## Y₂InSbO₇ in Aem2, neutral In vacancy, at the In-rich extreme
ML-r2SCAN meta-GGA results
E_form: 8.5 eV

## SrMg₃O₄ in Cmmm, neutral O vacancy, at the O-rich extreme
ML-r2SCAN meta-GGA results
E_form: 6.6 eV

## Ra₃P₆O₆N₈ in P-3, neutral Ra vacancy, at the Ra-rich extreme
ML-r2SCAN meta-GGA results
E_form: 8.9 eV

## Cr₂TeSe₂ in Immm, neutral Cr vacancy, at the Cr-rich extreme
ML-r2SCAN+rVV10 results
E_form: 2.5 eV